ML-r²SCAN+U gives BaFe2(NaPO4)(PO4)2 in P2_1/c a spacing between the uppermost valence band and the next one of like spin of 0.000 eV. ML-r2SCAN meta-GGA gives CaMgPb in P6_3mc an interband ε2 at 0.75 eV of 1.90. ML-r2SCAN meta-GGA predicts that the point defect V_Ag⁰ in Y3AgAu2 in P4/mmm (Ag-rich growth conditions) has a ΔM_tot of 0.00 μ_B. ML-r²SCAN+rVV10 predicts that Sc12H2AgBr2N4 in P-1 has an elastic modulus c11 of 175 GPa. ML-r2SCAN meta-GGA gives NbMoSi2Sb2 in P4mm an unscreened plasma energy of the conduction electrons of 2.72 eV. ML-r2SCAN meta-GGA gives the (110) surface of SrTiVO5 in C2/c a directionally averaged tensile surface stress of 1.06 N/m. ML-r²SCAN+rVV10 gives Cs3Rb2Sc2In3O10 in P31c a Young modulus of 66 GPa. ML-r2SCAN meta-GGA gives TiIn2 in I4_1/amd an energy of cohesion of 3.35 eV atom⁻¹.